Surrogate-model predictions

At the ML-predicted HSE level, Be(La)-C(La) in A-La2O3 (remark: shallow levels aren't counted) shows a charge-state transition level (2+/3+) under the CBM of 4.81 eV.